compound; symmetry; theory; reflectance at 550 nm [%]
Ag-Au-Pt compound Ag₂Au₄Pt₉; No. 187; ML-r2SCAN; 65.2
La₄Ga₆Co₄NiSb₂Pt₈; No. 115; ML-r2SCAN; 51.5
V-Zn-Sn compound V₁₂ZnSn₃; No. 47; ML-r2SCAN; 55.1
Ti2PdPtSn2; P-6m2; ML-r2SCAN; 49.2
Pt-Bi compound Pt₃Bi₂; No. 72; ML-r2SCAN; 57.2
europium scandium molybdenum oxide Eu₂ScMoO₆; No. 14; ML-r²SCAN+U; 11.5
LiSc2B10Te6; P4/mnc; ML-r2SCAN; 33.8
zirconium iron nickel nitride Zr₂FeNiN; No. 13; ML-r2SCAN; 50.4
Ba-La-Cu compound BaLaCu₂; No. 38; ML-r2SCAN; 51.3
In-Au compound In₈Au₃; No. 12; ML-r²SCAN+rVV10; 80.7
Ni-Al-In compound NiAl₆In₂; No. 189; ML-r2SCAN; 76.1
Sr-Mn-Rh compound Sr₂MnRh₂; No. 71; ML-r2SCAN; 47.7
cadmium iridium arsenide CdIr₄As₃; No. 123; ML-r2SCAN; 50.9
Y-Pd-Sn compound YPd₄Sn₆; No. 121; ML-r2SCAN; 58.5
Mg-Rh-Ag compound Mg₂RhAg; No. 194; ML-r2SCAN; 58.0
Y-Co-In compound Y₃Co₂In₃; No. 189; ML-r2SCAN; 52.4